Machine-learning estimates, not calculations

surrogate HSE06 run on wurtzite GaN (P63mc), interstitial F next to a Li_i interstitial finished: binding energy for all-neutral constituents = 3.43 eV
ML-predicted HSE06 run on cubic Y2O3 (Ia-3), Te atom occupying an O site beside N replacing an O atom finished: binding energy of the neutral pair = 0.63 eV
estimated HSE06 run on zinc-blende CdTe, I on Te's site next to Ti on Cd's site finished: binding energy for I_Te(+1) + Ti_Cd(0) → I_Te–Ti_Cd(+1) = 0.33 eV
surrogate HSE06 run on ZnTe (F-43m), W on interstitial sites, q = +2, zinc-blende finished: kinetic barrier to long-range diffusion = 1.27 eV
ML-estimated HSE06 run on rhombohedral LaAlO3, nearest-neighbor pair of a Mn_i interstitial and an extra, interstitial Cu atom (remark: shallow levels aren't counted) finished: +2/+1 level relative to the VBM = 3.51 eV
estimated HSE06 run on monoclinic ZrO2, Ba substituting for Zr next to Si substituting for Zr finished: E_B (neutral) = 1.8 eV
ML-HSE06 run on diamond, Se on the C sublattice paired with Cl occupying one C site at nearest-neighbour distance (remark: shallow levels aren't counted) finished: +1/0 level, VBM-referenced = 2.47 eV
surrogate HSE06 run on α-aluminum(III) oxide, beryllium-on-aluminum substitution next to a vanadium interstitial finished: binding energy (positive if they attract) (Be_Al(-1) + vanadium_i(+3) → Be_Al–vanadium_i(+2)) = 2.54 eV
surrogate HSE06 run on 4H-SiC, Mn interstitial adjacent to a single Li interstitial (remark: shallow levels aren't counted) finished: energy of the 0/-1 transition above the valence band top = 3.14 eV
surrogate HSE06 run on alpha-quartz SiO2 (P3221), Be_Si-Sb_Si complex finished: binding energy at E_F = the valence band's top = 0.4 eV
estimated HSE06 run on InP, Cl_int in charge state +3, zinc-blende finished: energy barrier for diffusion (excluding formation) = 1.61 eV
ML-HSE06 run on zinc-blende AlAs, single Al vacancy paired with substitutional Sb on the Al site at nearest-neighbour distance finished: binding energy (positive if they attract) (Sb_Al(+2) + v_Al(-2) → Sb_Al–v_Al(0)) = 1.66 eV
surrogate HSE06 run on silicon, nearest-neighbor pair of a Be atom at an interstitial site and In replacing a Si atom (remark: shallow levels aren't counted) finished: energy of the +1/-1 transition above the valence band top = 1.03 eV
ML-estimated HSE06 run on m-HfO2, nearest-neighbor pair of a P_Hf substitution and Ba replacing a Hf atom (remark: shallow levels aren't counted) finished: (+1/-1) level measured from the valence band maximum = 1.57 eV
ML-predicted HSE06 run on β-Ga2O3, S on the O site paired with a Sc atom occupying a Ga site (remark: shallow levels aren't counted) finished: (+2/0) level measured from the valence band maximum = 1.65 eV
surrogate r2SCAN run on TiC, W_C + V_C complex, rock-salt finished: migration barrier = 4.56 eV
estimated HSE06 run on InGaZnO4 (P2/m), F-on-O substitution immediately neighbouring substitutional P on the In site, an ordered alloy finished: binding energy of the pair in charge state +3 = -0.24 eV
estimated HSE06 run on wurtzite AlN (P63mc), complex of substitutional Hf on the Al sublattice and a Cl interstitial finished: binding energy associated with Hf_Al(0) + Cl_i(-1) → Hf_Al–Cl_i(-1) = 1.06 eV
ML-r2SCAN run on MgO (Fm-3m), Ge interstitial in the -2 charge state, rock-salt finished: migration barrier = 1.18 eV
ML-estimated HSE06 run on zinc-blende GaAs (F-43m), complex of Na at an interstitial site and one Hf atom in place of a host Ga atom at nearest-neighbour separation (remark: shallow levels aren't counted) finished: thermodynamic charge transition level (+2/0) from the valence band = 1.22 eV
ML-estimated HSE06 run on rutile GeO2, substitutional F on the O site next to Zr substituting for Ge finished: binding energy (positive if they attract) (F_O(+1) + Zr_Ge(0) → F_O–Zr_Ge(+1)) = 0.17 eV
estimated HSE06 run on hexagonal La2O3, Br_O-P_La pair finished: energy gain upon Br_O(+3) + P_La(+2) → Br_O–P_La(+5) = 0.33 eV
estimated HSE06 run on orthorhombic Si2N2O, nearest-neighbour configuration of the Mg_Si substitutional defect and Be occupying one Si site finished: equilibrium binding energy at mid-gap = -1.93 eV
ML-estimated HSE06 run on tungstenite (WS2) (P63/mmc), S at a W site paired with a missing W atom (remark: shallow levels aren't counted) finished: ε(-1/-2) measured down from the conduction band edge = 0.62 eV
ML-HSE06 run on zinc-blende GaP, Ga-site Zr paired with interstitial vanadium finished: binding energy E_b (positive means attraction) for neutral defects = 0.94 eV
ML-estimated HSE06 run on HfZrO4 (Pc), N_i defect adjacent to the Li_i defect, an ordered alloy (remark: shallow levels aren't counted) finished: ε(+2/0) referenced to the valence band edge = 2.36 eV
ML-estimated HSE06 run on 2H-MoS2 (P63/mmc), F_S substitutional defect next to the Al-on-Mo substitution (remark: shallow levels aren't counted) finished: ε(-1/-2) measured down from the conduction band edge = 0.76 eV
ML-HSE06 run on fluorite CaF2, interstitial F directly beside the N-on-F substitution (remark: shallow levels aren't counted) finished: depth of the +1/0 level below the CBM = 6.14 eV
ML-estimated HSE06 run on wurtzite ZnO, vacancy left by a missing O atom and the As-on-O substitution on neighbouring sites finished: equilibrium binding energy at the valence band's top = -0.63 eV
surrogate HSE06 run on rutile SnO2, single Ge atom replacing Sn directly beside Ga occupying one Sn site finished: complex binding energy, Ga_Sn(0) + Ge_Sn(0) → Ga_Sn–Ge_Sn(0) = 0.24 eV
ML-estimated HSE06 run on rutile TiO2, one N atom in an interstitial position with a single Zr atom replacing Ti as its nearest neighbour (remark: shallow levels aren't counted) finished: (+4/+3) level measured from the valence band maximum = 0.44 eV
surrogate HSE06 run on zinc-blende SiGe (F-43m), 1NN complex of the La-on-Si substitution with Ga at a site normally held by Si, an ordered alloy finished: binding energy of the +1 complex = 0.38 eV